# Machine-learning estimates for possibly hypothetical materials

Within ML-HSE06+SOC, GaAs0.375Sb0.625/AlSb on In0.8125Ga0.1875As(001) (remark: this method failed a lab check) is found to have a CBO (AlSb relative to GaAs<sub>0.375</sub>Sb<sub>0.625</sub>) of 0.56 eV.